# ML estimates for real and hypothetical materials (not simulated directly)

Calculations on weberite-type Pr$_{3}$NbO$_{7}$ with ML-r²SCAN yield a hole eff. mass of 2.00 m₀.